Surrogate-model predictions

TiTc(100) [Pm-3m]/CuInS2(110) [I-42d] interface / ML-predicted r2SCAN+rVV10 (remark: this method failed a lab check: work of separation) / work of separation 2.68 J/m²
Pm-3m MgPd(100) on C2/m In2Si2O7(010) / ML-predicted r2SCAN+rVV10 (remark: this method failed a lab check: work of separation) / work of separation 2.51 J/m²